Estimates for ideal, clean interfaces

I4₁md TaP(103)/P6₃/mmc Ti(101̄0) interface by ML-predicted r2SCAN+rVV10 → ideal work of separation (W_sep) 4.2 J/m^2
Pnma Ir₃Si₄(100)/P4/mmm FePt(101) interface by ML-predicted r2SCAN+rVV10 → ideal work of separation (W_sep) 3.2 J/m^2
AgMg(110) bonded to Al-terminated 211 MAX-type Ta₂AlC(0001) by ML-predicted r2SCAN+rVV10 (remark: this method has passed no lab check, and failed one on pairs that react) → separation work 2.4 J/m^2
Fm3̄m Rh₂P(100)/Im3̄m Cr(100) interface by ML-predicted r2SCAN+rVV10 → ideal work of separation (W_sep) 5 J/m^2